Within ML-DFT (r2SCAN), BaV2Cu3 in P6/mmm is found to have a figure of merit ρλ along the optimal transport axis of 18.2 ×10⁻¹⁶ Ω m².
Within ML-DFT (r2SCAN), the La-Co-Ag compound La<sub>8</sub>Co<sub>2</sub>Ag<sub>3</sub> in C2/m, #12 is found to have a figure of merit ρλ along the optimal transport axis of 23.8 ×10⁻¹⁶ Ω m².
Within ML-DFT (r2SCAN), the Ir-Ni-Hf compound Ir<sub>2</sub>NiHf<sub>6</sub> in Fmmm, #69 is found to have a figure of merit ρλ along the optimal transport axis of 12.1 ×10⁻¹⁶ Ω m².
the Mn-Fe-Co-Ga compound MnFeCoGa in Pmmm, #47 was studied in ML-DFT (r2SCAN), where its figure of merit ρλ along the optimal transport axis equals 11.2 ×10⁻¹⁶ Ω m².
Mg3Ni3Ir in P63/m was studied in ML-DFT (r2SCAN), where its figure of merit ρλ along the optimal transport axis equals 13.8 ×10⁻¹⁶ Ω m².
Within ML-DFT (r2SCAN), U<sub>3</sub>Co<sub>7</sub>B<sub>2</sub> (uranium cobalt boride) in P6<sub>3</sub>/mmc, #194 is found to have a figure of merit ρλ along the optimal transport axis of 25.2 ×10⁻¹⁶ Ω m².
Within ML-DFT (r2SCAN), Ca12Zr6Zn3Bi4As2 in I4mm is found to have a figure of merit ρλ along the optimal transport axis of 29.0 ×10⁻¹⁶ Ω m².
Within ML-DFT (r2SCAN), SrCu<sub>2</sub>GaSe<sub>4</sub> (strontium copper gallium selenide) in I-42m, #121 is found to have a figure of merit ρλ along the optimal transport axis of 29.9 ×10⁻¹⁶ Ω m².
Within ML-DFT (r2SCAN), FeAuSi in P4/nmm is found to have a figure of merit ρλ along the optimal transport axis of 13.0 ×10⁻¹⁶ Ω m².
Within ML-DFT (r2SCAN), Pd<sub>6</sub>Sn<sub>2</sub>S (palladium tin sulfide) in Pmm2, #25 is found to have a figure of merit ρλ along the optimal transport axis of 16.8 ×10⁻¹⁶ Ω m².
the Fe-Tl-Zn compound FeTl<sub>6</sub>Zn<sub>5</sub> in Immm, #71 was studied in ML-DFT (r2SCAN), where its figure of merit ρλ along the optimal transport axis equals 15.8 ×10⁻¹⁶ Ω m².
ordered Sb<sub>2.5</sub>As<sub>2.5</sub>Pd in C2/m, #12 was studied in ML-DFT (r2SCAN), where its figure of merit ρλ along the optimal transport axis equals 19.0 ×10⁻¹⁶ Ω m².
Within ML-DFT (r2SCAN), Ca<sub>21</sub>Mg<sub>9</sub>VZn<sub>6</sub>Cr in Pm, #6 is found to have a figure of merit ρλ along the optimal transport axis of 30.0 ×10⁻¹⁶ Ω m².
Within ML-DFT (r2SCAN), BaCaPd<sub>8</sub>Ge<sub>2</sub> (barium calcium palladium germanide) in P6/mmm, #191 is found to have a figure of merit ρλ along the optimal transport axis of 13.3 ×10⁻¹⁶ Ω m².
InCo<sub>4</sub>Si<sub>4</sub> (indium cobalt silicide) in P-31m, #162 was studied in ML-DFT (r2SCAN), where its figure of merit ρλ along the optimal transport axis equals 11.2 ×10⁻¹⁶ Ω m².
Within ML-DFT (r2SCAN), Sr16Al3Zn21Pd14Au2 in Pmma is found to have a figure of merit ρλ along the optimal transport axis of 17.6 ×10⁻¹⁶ Ω m².
the Sr-Ag-In compound Sr<sub>2</sub>Ag<sub>2</sub>In in R3m, #160 was studied in ML-DFT (r2SCAN), where its figure of merit ρλ along the optimal transport axis equals 17.6 ×10⁻¹⁶ Ω m².
Fe2Ru2Pd2Ti in C2/m was studied in ML-DFT (r2SCAN), where its figure of merit ρλ along the optimal transport axis equals 11.8 ×10⁻¹⁶ Ω m².
Mg<sub>3</sub>V<sub>4</sub>Ga<sub>9</sub>CoNi<sub>3</sub> in I4/mmm, #139 was studied in ML-DFT (r2SCAN), where its figure of merit ρλ along the optimal transport axis equals 24.0 ×10⁻¹⁶ Ω m².
Within ML-DFT (r2SCAN), ZrRhCu in Cmcm is found to have a figure of merit ρλ along the optimal transport axis of 10.8 ×10⁻¹⁶ Ω m².
Within ML-DFT (r2SCAN), the Ca-La-Pd compound Ca<sub>2</sub>La<sub>3</sub>Pd<sub>2</sub> in C2/m, #12 is found to have a figure of merit ρλ along the optimal transport axis of 24.3 ×10⁻¹⁶ Ω m².
Si<sub>3</sub>Rh<sub>2</sub>Y in P4/mmm, #123 was studied in ML-DFT (r2SCAN), where its figure of merit ρλ along the optimal transport axis equals 13.9 ×10⁻¹⁶ Ω m².
SrLaSb<sub>2</sub>Pd<sub>6</sub> in Cmcm, #63 was studied in ML-DFT (r2SCAN), where its figure of merit ρλ along the optimal transport axis equals 18.7 ×10⁻¹⁶ Ω m².
Within ML-DFT (r2SCAN), La<sub>6</sub>Ag<sub>3</sub>Sn<sub>9</sub>Te<sub>4</sub>Mo<sub>2</sub> in Fmmm, #69 is found to have a figure of merit ρλ along the optimal transport axis of 30.7 ×10⁻¹⁶ Ω m².
Th<sub>7</sub>Ge<sub>3</sub> (thorium germanide) in P6<sub>3</sub>mc, #186 was studied in ML-DFT (r2SCAN), where its figure of merit ρλ along the optimal transport axis equals 25.1 ×10⁻¹⁶ Ω m².
Ca<sub>4</sub>Y<sub>3</sub>Sn<sub>2</sub>Ge<sub>3</sub> (calcium yttrium tin germanide) in C2/c, #15 was studied in ML-DFT (r2SCAN), where its figure of merit ρλ along the optimal transport axis equals 38.1 ×10⁻¹⁶ Ω m².
Mn<sub>2</sub>Ni<sub>3</sub>Si<sub>3</sub> (manganese nickel silicide) in P2<sub>1</sub>/m, #11 was studied in ML-DFT (r2SCAN), where its figure of merit ρλ along the optimal transport axis equals 18.4 ×10⁻¹⁶ Ω m².
Within ML-DFT (r2SCAN), VCo5Pt5 in P1 is found to have a figure of merit ρλ along the optimal transport axis of 12.9 ×10⁻¹⁶ Ω m².
Within ML-r²SCAN+rVV10, Nb2Fe3Zn in P63/mmc is found to have a figure of merit ρλ along the optimal transport axis of 15.1 ×10⁻¹⁶ Ω m².
Nb<sub>4</sub>Ge<sub>2</sub>MgN in P-3m1, #164 was studied in ML-DFT (r2SCAN), where its figure of merit ρλ along the optimal transport axis equals 16.0 ×10⁻¹⁶ Ω m².
Within ML-DFT (r2SCAN), the La-Cu-Fe compound LaCuFe<sub>6</sub> in P4/mmm, #123 is found to have a figure of merit ρλ along the optimal transport axis of 13.4 ×10⁻¹⁶ Ω m².
ordered Hf<sub>0.5</sub>Zr<sub>0.5</sub>Pd in Pmc2<sub>1</sub>, #26 was studied in ML-DFT (r2SCAN), where its figure of merit ρλ along the optimal transport axis equals 15.8 ×10⁻¹⁶ Ω m².